# A fitted model's guesses for materials that may not exist

With ML-r²SCAN, we obtain for tetragonal copper zinc silicon sulfide (Cu2ZnSiS4) (I-42m) a largest longitudinal e of 0.13 C/m².

With ML-r²SCAN, we obtain for triclinic GaAlAsPO8 (P-1) an electron density of states mass of 0.50 m_e.

With ML-r2SCAN+U and HSE06, we obtain for TiV3O8 (Cc) a largest longitudinal g of 16 mV m/N.

With ML-r2SCAN+rVV10, we obtain for orthorhombic Ni2Sc2I (Cmcm) a states at Fermi level of 0.64 per eV per atom.